{"compound": "SrNb2O3(AsO4)2", "space_group": "R-3m", "method": "ML-r²SCAN + spin-orbit coupling", "SOC-induced valence-band spin splitting [meV]": 0.00}
{"compound": "RbHGeO3", "space_group": "Cmce", "method": "ML-r²SCAN + spin-orbit coupling", "SOC-induced valence-band spin splitting [meV]": 0.00}
{"compound": "NbO₂₈Sc₃Ta₃Y₉", "space_group": "No. 63", "method": "ML-r²SCAN + spin-orbit coupling", "SOC-induced valence-band spin splitting [meV]": 0.00}
{"compound": "C₈H₁₁BF₄As₆O₂", "space_group": "No. 2", "method": "ML-r²SCAN + spin-orbit coupling", "SOC-induced valence-band spin splitting [meV]": 0.00}
{"compound": "CdAgF₃ (cadmium silver fluoride)", "space_group": "No. 164", "method": "ML-r²SCAN + spin-orbit coupling", "SOC-induced valence-band spin splitting [meV]": 0.00}
{"compound": "K2Sr(TeO4)2", "space_group": "R-3m", "method": "ML-r²SCAN + spin-orbit coupling", "SOC-induced valence-band spin splitting [meV]": 0.00}
{"compound": "CaY₂TiO₆ (calcium yttrium titanium oxide)", "space_group": "No. 14", "method": "ML-r²SCAN + spin-orbit coupling", "SOC-induced valence-band spin splitting [meV]": 0.00}
{"compound": "As₆CsGa₂S₄", "space_group": "No. 14", "method": "ML-r²SCAN + spin-orbit coupling", "SOC-induced valence-band spin splitting [meV]": 0.00}
{"compound": "AgPO3", "space_group": "Pbca", "method": "ML-r²SCAN + spin-orbit coupling", "SOC-induced valence-band spin splitting [meV]": 0.00}
{"compound": "Mn2H6CdCl2N10", "space_group": "P21/c", "method": "ML-r²SCAN + spin-orbit coupling", "SOC-induced valence-band spin splitting [meV]": 0.00}
{"compound": "C13H17BrCo4S", "space_group": "P21", "method": "ML-r²SCAN + spin-orbit coupling", "SOC-induced valence-band spin splitting [meV]": 10.42}
{"compound": "Au₂InGaCl₄ (gold indium gallium chloride)", "space_group": "No. 121", "method": "ML-r²SCAN + spin-orbit coupling", "SOC-induced valence-band spin splitting [meV]": 5.39}
{"compound": "Cu₂HfSeTe₂", "space_group": "No. 12", "method": "ML-r²SCAN + spin-orbit coupling", "SOC-induced valence-band spin splitting [meV]": 0.00}
{"compound": "K-Bi compound KBi", "space_group": "No. 14", "method": "ML-r²SCAN + spin-orbit coupling", "SOC-induced valence-band spin splitting [meV]": 0.00}
{"compound": "NaAlBr₄ (sodium aluminum bromide)", "space_group": "No. 155", "method": "ML-r²SCAN + spin-orbit coupling", "SOC-induced valence-band spin splitting [meV]": 3.58}
{"compound": "BiCa₄NSe", "space_group": "No. 63", "method": "ML-r²SCAN + spin-orbit coupling", "SOC-induced valence-band spin splitting [meV]": 0.00}